Estimated by a model fitted to DFT

fluorite-type CaF2 in Fm-3m, no. 225, interstitial Se (Se(i)) diffusion, charge state -2 | estimated r2SCAN meta-GGA | migration barrier 1.19 eV
HfSiO4 in I41/amd, Br migration by the interstitial mechanism, zircon-type, charge +3 | estimated r2SCAN meta-GGA | migration barrier 1.08 eV
zinc-blende ZnTe in F-43m, no. 216, interstitial As (As(i)) diffusion, charge state +2 | ML-predicted r2SCAN meta-GGA | migration barrier 0.63 eV
Si3N4 in P63/m, Re migration by the interstitial mechanism, β-phase, charge +1 | ML-r2SCAN meta-GGA | migration barrier 0.9 eV
diamond-cubic Ge in Fd-3m, no. 227, interstitial W (W(i)) diffusion, charge state +2 | surrogate HSE06 hybrid DFT | migration barrier 1.22 eV
zinc-blende BN in F-43m, no. 216, interstitial Br (Br(i)) diffusion, charge state +1 | ML-r2SCAN meta-GGA | migration barrier 2.91 eV
ordered zinc-blende SiGe in F-43m, no. 216, interstitial Ni (Ni(i)) diffusion, charge state +1 | ML-HSE06 hybrid DFT | migration barrier 0.3 eV
Nb in Im-3m, S migration by the vacancy mechanism, bcc, on Nb's site, paired with a vacancy of Nb | ML-predicted r2SCAN meta-GGA | migration barrier 1.11 eV
zircon-type ZrSiO4 in I4_1/amd, no. 141, interstitial Ge (Ge(i)) diffusion, charge state -2 | ML-estimated HSE06 hybrid DFT | migration barrier 0.79 eV
ZrO2 in P21/c, C migration by the interstitial mechanism, monoclinic, charge 0 | ML-estimated r2SCAN meta-GGA | migration barrier 1.98 eV
C54 TiSi2 in Fddd, no. 70, diffusion of Si-site Pt via Si vacancies | ML-r2SCAN meta-GGA | migration barrier 1.36 eV
3C-SiC in F-43m, no. 216, diffusion of C-site vanadium via C vacancies, charge state +1 | ML-r2SCAN meta-GGA | migration barrier 5.45 eV
rhombohedral LiTaO3 in R3c, no. 161, interstitial Sb (Sb(i)) diffusion, charge state +5 | ML-r2SCAN meta-GGA | migration barrier 3.49 eV
rock-salt MgO in Fm-3m, no. 225, interstitial Cl (Cl(i)) diffusion, charge state -1 | ML-r2SCAN meta-GGA | migration barrier 1.47 eV
diamond-cubic Si in Fd-3m, no. 227, interstitial Au (Au(i)) diffusion, charge state -1 | ML-estimated r2SCAN meta-GGA | migration barrier 0.54 eV
Ir in Fm-3m, Ga migration by the vacancy mechanism, fcc, on Ir's site, paired with a vacancy of Ir | ML-predicted r2SCAN meta-GGA | migration barrier 2.37 eV